Learned estimates of DFT results (not first-principles results):

Crystal; Symmetry; Method; Remark; Estimated Eg [eV]
MgScO(GaO3); Pmc2_1; ML-HSE06; -; 5.07
Nb3AlSiIr25Rh; Pmm2; ML-HSE06; -; 0.00
CsIO2F2; R3; ML-HSE06; -; 5.56
CaSb2F8; C2; ML-HSE06; -; 6.03
KCaLaF6; Cmcm; ML-HSE06; -; 9.13
ordered Zr0.75Ti0.25O2; I-42m; ML-DD-r2SCANH with spin-orbit coupling; -; 5.75
Ni2ZnGeTeSe3; P1; ML-HSE06+D3; -; 0.57
ScCoB5; P4mm; ML-HSE06; -; 0.00
CaMgDy4O8; P4/nnc; ML-PBE0; 4f levels left out; 5.46
LaMg3N3; I4_132; ML-HSE06; -; 2.27
Mg2Sb; Pnma; ML-HSE06; -; 0.00
AgRhO2; Cc; ML-G0W0 with spin-orbit coupling; -; 1.30